Machine-learning estimates, not calculations

HfZrO4 (Pc), Mn on Zr's site next to interstitial Cu, an ordered alloy | ML-estimated HSE (remark: shallow levels aren't counted) | charge-state transition level (3+/2+) referenced to the VBM: 0.68 eV
α-GaN, Cl–Sc complex (Cl$_{\mathrm{N}}$–Sc$_{\mathrm{Ga}}$) | ML-HSE | binding energy of the complex for Fermi level in the middle of the gap (isolated defects minus complex): 0.18 eV
C (Fd-3m), Mg on C's site next to Zr on C's site | ML-predicted HSE | binding energy of the complex for Fermi level in the middle of the gap (isolated defects minus complex): 4.57 eV
MgO (Fm$\bar{3}$m), Be–Nb complex (Be$_{\mathrm{Mg}}$–Nb$_{\mathrm{Mg}}$) | estimated HSE (remark: shallow levels aren't counted) | charge-state transition level (+/0) under the CBM: 1.21 eV
β-Si3N4 (P63/m), Re on Si's site next to S on N's site | ML-predicted HSE | binding energy of the complex for Fermi level in the middle of the gap (isolated defects minus complex): 0.69 eV
anatase TiO$_2$ (I4$_1$/amd), C–O complex (C$_{\mathrm{O}}$–O$_{\mathrm{Ti}}$) | estimated HSE (remark: shallow levels aren't counted) | charge-state transition level (6+/4+) referenced to the VBM: 2 eV
InGaZnO$_4$ (P2/m), Sn–Te complex (Sn$_{\mathrm{Ga}}$–Te$_{\mathrm{O}}$), modeled as an ordered alloy | estimated HSE | binding energy of the complex for neutral pair from neutral constituents (isolated defects minus complex): -0.06 eV
bixbyite In$_2$O$_3$ (Ia$\bar{3}$), Cl–Ni complex (Cl$_{\mathrm{O}}$–Ni$_{\mathrm{i}}$) | ML-HSE | binding energy of the complex for neutral pair from neutral constituents (isolated defects minus complex): 0.06 eV
zinc blende SiGe, In–Sn complex (In$_{\mathrm{Si}}$–Sn$_{\mathrm{Ge}}$), modeled as an ordered alloy | estimated HSE | binding energy of the complex for Fermi level in the middle of the gap (isolated defects minus complex): -0.08 eV
ferroelectric orthorhombic HfO$_2$, W–Y complex (W$_{\mathrm{Hf}}$–Y$_{\mathrm{Hf}}$) | ML-estimated HSE (remark: shallow levels aren't counted) | charge-state transition level (-/2-) referenced to the VBM: 4.97 eV
ZrO2 (P42/nmc), Mo migration by the interstitial mechanism, tetragonal, charge +6 | ML-HSE | migration barrier: 3.14 eV
zircon-type ZrSiO$_4$ (I4$_1$/amd), O-vacancy-assisted migration of O-site S, charge state +2 | ML-predicted HSE | migration barrier: 2.37 eV
beta-Ga$_2$O$_3$, F–W complex (F$_{\mathrm{O}}$–W$_{\mathrm{Ga}}$) | estimated HSE | binding energy of the complex for F$_{\mathrm{O}}^{+}$ + W$_{\mathrm{Ga}}^{0}$ ⇌ (F$_{\mathrm{O}}$–W$_{\mathrm{Ga}}$)$^{+}$ (isolated defects minus complex): 0.08 eV
GeO2 (P42/mnm), S migration by the interstitial mechanism, rutile, charge +2 | ML-predicted r²SCAN | migration barrier: 1.47 eV
Si2N2O (Cmc21), Cd migration by the interstitial mechanism, orthorhombic, charge 0 | surrogate HSE | migration barrier: 0.5 eV
low quartz (SiO$_2$), Zn–Na complex (Zn$_{\mathrm{Si}}$–Na$_{\mathrm{i}}$) | estimated HSE | binding energy of the complex for Zn$_{\mathrm{Si}}^{-}$ + Na$_{\mathrm{i}}^{+}$ ⇌ (Zn$_{\mathrm{Si}}$–Na$_{\mathrm{i}}$)$^{0}$ (isolated defects minus complex): 1.64 eV
2H-WS$_2$, Sc–Cr complex (Sc$_{\mathrm{W}}$–Cr$_{\mathrm{i}}$) | ML-estimated HSE | binding energy of the complex for Sc$_{\mathrm{W}}^{2-}$ + Cr$_{\mathrm{i}}^{+}$ ⇌ (Sc$_{\mathrm{W}}$–Cr$_{\mathrm{i}}$)$^{-}$ (isolated defects minus complex): 1.46 eV
zinc blende GaP, O–Sn complex (O$_{\mathrm{P}}$–Sn$_{\mathrm{Ga}}$) | estimated HSE (remark: shallow levels aren't counted) | charge-state transition level (2+/0) referenced to the VBM: 0.57 eV
wurtzite ZnO, Li–Zn complex (Li$_{\mathrm{Zn}}$–Zn$_{\mathrm{i}}$) | surrogate HSE | binding energy of the complex for Li$_{\mathrm{Zn}}^{-}$ + Zn$_{\mathrm{i}}^{2+}$ ⇌ (Li$_{\mathrm{Zn}}$–Zn$_{\mathrm{i}}$)$^{+}$ (isolated defects minus complex): 2.31 eV
hexagonal La$_2$O$_3$ (P$\bar{3}$m1), Cl hopping between interstitial positions, charge state +3 | ML-estimated HSE | migration barrier: 1.82 eV
cubic GaAs, Sn–Be complex (Sn$_{\mathrm{Ga}}$–Be$_{\mathrm{i}}$) | ML-predicted HSE (remark: shallow levels aren't counted) | charge-state transition level (3+/+) referenced to the VBM: 0.57 eV
diamond-cubic Si (Fd$\bar{3}$m), Si-vacancy-assisted migration of Si-site Br, charge state +2 | ML-predicted HSE | migration barrier: 2.17 eV
alpha-Al$_2$O$_3$ (R$\bar{3}$c), Be–Hf complex (Be$_{\mathrm{Al}}$–Hf$_{\mathrm{Al}}$) | ML-HSE (remark: shallow levels aren't counted) | charge-state transition level (0/-) under the CBM: 0.9 eV
zinc blende CdTe (F$\bar{4}$3m), I–Fe complex (I$_{\mathrm{Te}}$–Fe$_{\mathrm{i}}$) | estimated HSE (remark: shallow levels aren't counted) | charge-state transition level (3+/2+) referenced to the VBM: 0.04 eV